Learned estimates of DFT results for real and hypothetical materials

[ML-r2SCAN+rVV10] monolayer α-In₂Se₃ (tetrahedral indium down) in contact with gold(111): energy per unit area to separate the interface into unrelaxed slabs = 0.5 J/m^2
[ML-r2SCAN+rVV10] monolayer hafnium diselenide in contact with nickel disilicide (111): energy per unit area to separate the interface into unrelaxed slabs = 0.6 J/m^2
[ML-r2SCAN+rVV10] monolayer indium monoselenide in contact with hafnium ditelluride: energy per unit area to separate the interface into unrelaxed slabs = 0.3 J/m^2
[ML-r2SCAN+rVV10] monolayer tin selenide in contact with nickel disilicide (110): energy per unit area to separate the interface into unrelaxed slabs = 0.7 J/m^2